H4NiRb2 [R-3, #148]; ML-DFT-r2SCAN; density 2.97 g/cm³